Neural-network predictions for materials that may not exist.

phosphorene monolayer/IrTe₂ interface by ML-r2SCAN+rVV10 with HSE06 band edges (remark: this method failed a lab check) => φBn 1.07 eV
Mn2AlRh3Se8 (space group R-3m), at 300 K by ML-DFT (r2SCAN) => κL (isotopically pure) 9.8 W/m·K
R-3m CdCl2(0001) on Pm-3m PbTiO3(110) by ML-r2SCAN+rVV10 with HSE06 band edges => Ev(film) - Ev(substrate) -2.73 eV
NbAl₂ (space group P6₂22, No. 180), Al–Nb antisite pair, charge: 0 by ML-DFT (r2SCAN) => site-exchange energy for two neighboring atoms 2.29 eV
PSbO₄ (space group I4₁md, No. 109), (105) surface, from the bulk band edges by ML-DFT (r2SCAN) => ionisation energy 6.74 eV
Ba₅Sr₁₀I₄Br₂Cl₂₄ (space group Amm2, No. 38) by ML-r2SCAN+rVV10 => CBM effective mass 0.64 mₑ
TiSi (space group Pnma), neutral Si vacancy, Si-rich by ML-DFT (r2SCAN) => formation energy 2.77 eV
La₀.₅₂Si₀.₄₈O₁.₀₀₁N₀.₄₉₃ glass by ML-DFT (r2SCAN) (remark: a learned potential made the glass) => formation energy -2.71 eV per atom